Machine-learning estimates, not calculations

ML-r2SCAN+rVV10 gives Fd-3m YNi2(110) on C2/m Ni3Sn4(20-1) an interface separation energy of 3.24 J m-2.
ML-r2SCAN+rVV10 predicts that the monoclinic NbAs$_{2}$ (20-1)/tetragonal FePt (101) interface has an interface separation energy of 2.65 J m-2.
ML-r2SCAN+rVV10 predicts that the hexagonal Mg (10-10)/cubic Nb$_{3}$Pt (110) interface has an interface separation energy of 3.08 J m-2.
ML-r2SCAN+rVV10 predicts that the Heusler Co$_{2}$FeGa (100)/trigonal La$_{2}$O$_{2}$S (01-11) interface (remark: this method failed a lab check: work of separation) has an interface separation energy of 1.52 J m-2.